Surrogate-model predictions

Calculations on the P_{Hf}-v_{Hf} complex in orthorhombic HfO2 in Pca21 with ML-estimated HSE (remark: shallow levels aren't counted) yield a transition level above valence band (-3/-5) of 4.98 eV. With ML-predicted HSE, we obtain for a Cu-for-B substitution neighboring a Si-for-N substitution in cubic BN in F-43m, cubic (remark: shallow levels aren't counted) a transition level above valence band (+3/+2) of 1 eV. With ML-HSE, we obtain for the Ga_{O}-Ta_{Ti} complex in tetragonal SrTiO3 (remark: shallow levels aren't counted) a transition level above valence band (+2/+1) of 2.31 eV. With estimated HSE, we obtain for Ba on Si's site next to P on Si's site in α-quartz SiO2 in P3221 (remark: shallow levels aren't counted) a transition level above valence band (0/-1) of 2.53 eV. Calculations on interstitial Be next to interstitial H in cubic Sc2O3 in Ia-3 with surrogate HSE (remark: shallow levels aren't counted) yield a transition level above valence band (+1/-1) of 5.2 eV. With ML-predicted HSE, we obtain for the Hf_{Al}-Sn_{Al} complex in sapphire (Al2O3) (remark: shallow levels aren't counted) a transition level above valence band (-1/-2) of 7.46 eV. With ML-predicted HSE, we obtain for the Sn_{Ca}-Be_{i} complex in fluorite CaF2 (remark: shallow levels aren't counted) a transition level above valence band (+2/0) of 6.34 eV. Calculations on B on Sn's site next to a vacancy of Sn in rutile SnO2 in P42/mnm with ML-estimated HSE (remark: shallow levels aren't counted) yield a transition level above valence band (-2/-4) of 2.62 eV.